Pb (001) bonded to V-terminated V$_{3}$Si (001)
functional: ML-r2SCAN+rVV10
remark: this method failed a lab check
ideal work of separation (W$_{sep}$): 2.01 J m⁻²

Cr (110) bonded to YPO$_{4}$ (100)
functional: ML-r2SCAN+rVV10
remark: this method failed a lab check
ideal work of separation (W$_{sep}$): 1.10 J m⁻²

Sn (100) bonded to InTaO$_{4}$ (010)
functional: ML-r2SCAN+rVV10
remark: this method failed a lab check
ideal work of separation (W$_{sep}$): 0.74 J m⁻²

CoAl (110) bonded to TiSi (110)
functional: ML-r2SCAN+rVV10
remark: this method failed a lab check
ideal work of separation (W$_{sep}$): 3.13 J m⁻²

Mo (110) bonded to CaO (001)
functional: ML-r2SCAN+rVV10
remark: this method failed a lab check
ideal work of separation (W$_{sep}$): 1.07 J m⁻²

Sb (0001) bonded to Sn-terminated Ti$_{2}$SnC (0001)
functional: ML-r2SCAN+rVV10
remark: this method failed a lab check
ideal work of separation (W$_{sep}$): 0.64 J m⁻²

Ru (0001) bonded to Ti-terminated Ti$_{5}$Si$_{3}$ (10$\bar{1}$1)
functional: ML-r2SCAN+rVV10
remark: this method failed a lab check
ideal work of separation (W$_{sep}$): 4.70 J m⁻²

Ta (110) bonded to WO$_{3}$ (001)
functional: ML-r2SCAN+rVV10
remark: this method failed a lab check
ideal work of separation (W$_{sep}$): 2.81 J m⁻²

Rh (111) bonded to W$_{2}$B (101)
functional: ML-r2SCAN+rVV10
remark: this method failed a lab check
ideal work of separation (W$_{sep}$): 5.51 J m⁻²

In (101) bonded to LiCl (110)
functional: ML-r2SCAN+rVV10
remark: this method failed a lab check
ideal work of separation (W$_{sep}$): 0.30 J m⁻²

CuAu(101) on LiF(001) (rock salt structure)
functional: ML-r2SCAN+rVV10
remark: this method failed a lab check
ideal work of separation (W$_{sep}$): 0.38 J m⁻²

Sb(0001) on Zr-ended SrZrO3(101) (orthorhombic perovskite structure)
functional: ML-r2SCAN+rVV10
remark: this method failed a lab check
ideal work of separation (W$_{sep}$): 0.41 J m⁻²